MoNiRaAs₂O₁₀ (No. 7) by ML-HSE => high-frequency dielectric constant 3.60
Y2RhPd3Ga4 (P-4m2) by ML-r²SCAN => plasma energy 4.54 eV
zirconium (0001)/lanthanum aluminate (101̄0) interface by ML-r2SCAN+rVV10 with HSE06 band edges => n-type SBH 1.21 eV
Ca2SiPS2 (Cc) by ML-HSE => predicted energy band gap 2.44 eV
Hg₃CdAs₂Se₇ (No. 1), lithium dopant on a mercury site (LiHg), growth conditions giving the lowest defect formation energy by ML-r2SCAN with HSE06 band edges (remark: further charges may be stable) => defect formation energy at mid-gap 0.09 eV
AuFe (No. 129), (101) face by ML-r²SCAN => E_vac − EF 4.51 eV
Cu₉Rh₁₄Tb₈Ba₄ (No. 10) by ML-r²SCAN => elastic shear modulus 32.1 GPa
SiC4 (Pn-3m) by ML-HSE => predicted energy band gap 4.20 eV
Zn₇MgNa₁₆Si₈ (No. 46) by ML-r²SCAN => CBM effective mass 0.57 m_e
amorphous Si85Fe15 oxynitride with 44% N by ML-r2SCAN+rVV10 (remark: a learned potential made the glass) => volumetric mass density 2.96 g/cm³
AuMo₃B₃ (No. 63), (010) face by ML-RPBE => RPBE adsorption energy of H -0.27 eV
BiBa₂O₄ (No. 1), lanthanum dopant on an oxygen site (LaO), growth conditions giving the lowest defect formation energy by ML-r2SCAN with HSE06 band edges (remark: further charges may be stable) => defect formation energy at mid-gap 5.05 eV
CuInVO4 (Cmcm) by ML-r2SCAN+U (remark: without LO-TO splitting) => highest Γ-point phonon frequency 808 cm^-1
Ga₂ZnTe₄ (No. 82) by ML-r2SCANh => high-frequency dielectric constant 8.4
Ti₄HfCaO₁₁ (No. 137) by ML-HSE => high-frequency dielectric constant 5.46
monolayer MoSe2 on Cd(0001) by ML-r2SCAN+rVV10 => Wad (unrelaxed) 0.47 J m⁻²